Estimates, from a fitted model

Columns: ML-estimated formation enthalpy [eV atom⁻¹]; ML-estimated Young's modulus [gigapascals]; ML-estimated volume per atom [Å³]
Bi-Al-Rh compound BiAl2Rh | -0.47 110 18.82
SrBr2O6 | -0.82 42 16.37
Ce2Ti6Ga3C6 (cerium titanium gallium carbide) | -0.79 240 13.96
Sb3PbF11 | -2.36 36 16.05
Gd3Ge2I13 | -1.13 21 40.4
hafnium tetrabromide (HfBr4) | -1.58 17 32.7
Y-Mo compound YMo2 | 0.01 120 19.76
Mn3AlNb | -0.28 210 13.83
TbHSe (#129) | -1.57 140 17.03
NH4Fe(SO4)2 | -1.24 46 10.38
LaTeI | -1.76 41 37.4
Rh-Ru compound Rh5Ru | 0.01 380 13.72
Cu0.9Sb0.1 | -0.02 120 12.89
gadolinium disulfide (GdS2) | -1.96 110 20.7
CaTm2Tl2SiS7 | -1.57 55 24.0
SmSc2H6I15 | -0.86 16 33.5
Al2CdNi | -0.33 130 15.76
niobium dioxide bromide (NbO2Br) | -2.34 71 18.15
Br23K9Nd3Ta | -1.98 18 33.9
Mg7H10C2O16 | -2.02 100 8.75
BiRhO4 (bismuth rhodium oxide) | -0.99 150 12.11
Al2Ga2CoSb5 (aluminum gallium cobalt antimonide) | -0.23 80 24.5
SeV3 | -0.47 240 13.61
Tl1.99Cs0.01O3 (thallium cesium oxide) | -0.81 100 14.68
BeN6 (beryllium nitride) | 0.33 28 13.41
La3Y4Rh3O15 (lanthanum yttrium rhodium oxide) | -3.03 170 13.42
BrFe2LaO4 (#123) | -2.28 100 15.07
NaSrAsO4 | -2.40 90 14.13
Fe3H3O12Pr4 | -2.57 160 11.41
Yb5Si3 | -0.71 80 24.2
ScNO3 | -1.85 77 12.01
As3O4F | -1.49 32 16.03